# ML estimates for materials that may not exist (not calculations)

- Cu9SrF22 (space group R-3): ML-r2SCAN0 static dielectric constant 8.8